K-Ba-Bi-Au compound KBa₄Bi₃Au (I4/mcm, no. 140)
functional: ML-r2SCAN+rVV10
remark: without LO-TO splitting
highest zone-center phonon frequency: 141 cm-1

SrTiO₃ (110) grown on WSe₂ (0001)
functional: ML-r2SCAN+rVV10 with HSE06 band edges
valence offset (film less substrate): -2.07 eV

BaSn0.75Ge0.25O3/K0.5Na0.5NbO3 on KTaO3(001)
functional: an ML model of a dielectric-dependent hybrid+SOC
remark: this method failed a lab check
hole barrier from the first layer into the second: -0.31 eV

MgGaO₄B (Ccc2, no. 37), interstitial oxygen (Oᵢ)
functional: ML-r2SCAN with HSE06 band edges
remark: further charges may be stable
transition level above valence band (+1/0): 1.40 eV

cadmium zinc sulfide (CdZn₄S₅) (I-4, no. 82)
functional: ML-DFT-r2SCAN
electronic permittivity by r2SCAN: 5.45

Sc₂Se₃ (001) covered by Ti₃AlC₂ (0001)
functional: ML-r2SCAN+rVV10 with HSE06 band edges
remark: this method failed a lab check
electron barrier: 0.07 eV

gadolinium silver telluride (GdAgTe₂) (R-3m, no. 166), (0001)-oriented surface
functional: ML-DFT-r2SCAN
ionization energy: 4.90 eV

Ta-Ga compound TaGa (P4/mmm, no. 123), (001)-oriented surface
functional: ML-DFT-r2SCAN
surface energy: 2.07 J/m2

titanium carbide (Ti₁₁C₁₂) (P-1, no. 2), (001)-oriented surface
functional: ML-RPBE
adsorption energy of H by RPBE: -0.61 eV

In₀.₃₇₅Ga₀.₆₂₅As₀.₁₈₇₅Sb₀.₈₁₂₅/In₀.₀₆₂₅Al₀.₉₃₇₅Sb, coherently strained to (110)-oriented GaSb
functional: ML-HSE06+SOC
remark: this method failed a lab check
hole barrier from the first layer into the second: 0.35 eV

vanadium gallium fluoride (V₂GaF₁₁) (R-3, no. 148)
functional: ML-r2SCAN+U
hole mass: 20.7 m_e

hafnium molybdenum silicide (Hf₁₁MoSi₂₄) (C2, no. 5)
functional: ML-DFT-r2SCAN
shear modulus: 113 GPa

yttrium sesquitelluride (C2/m, no. 12)
functional: ML-DFT-HSE06
electronic permittivity: 7.79

W-Mn compound WMn₂ (P6₃/mmc, no. 194)
functional: ML-DFT-r2SCAN
formation energy: 0.11 eV/atom

Y2GeB2O8 (Pbcn), (010) surface, from the bulk band edges
functional: ML-DFT-HSE06
ionization energy: 8.08 eV

Nb-W-Mo glass (26 at.% W and 12 at.% Mo, balance Nb)
functional: ML-DFT-r2SCAN
remark: a learned potential made the glass
formation energy: 0.24 eV/atom